Calculated results with some random noise added

| Formula | System | Functional | Remark | Binding energy for Al_{Zr}[-1] + N_{O}[+1] ⇌ (Al_{Zr}–N_{O})[0] (positive = bound) [eV] |
|---|---|---|---|---|
| monoclinic zirconium oxide | substitutional aluminum impurity at the zirconium site next to a substitutional nitrogen impurity at the oxygen site | approximate HSE | the host may rearrange around Al_Zr–N_O(0) | 1.14 |